Estimated by a model fitted to DFT

estimated HSE06 gives Ge replacing a Si atom next to S in place of one Si atom in 4H-SiC a binding energy (positive if they attract) (Ge_Si(0) + S_Si(+1) → Ge_Si–S_Si(+1)) of 0.01 eV.

surrogate HSE06 predicts that a nearest-neighbor pair of Li at a Mg site and C substituting for Mg in rock-salt MgO has a binding energy (positive if they attract) (C_Mg(0) + Li_Mg(-1) → C_Mg–Li_Mg(-1)) of 0.49 eV.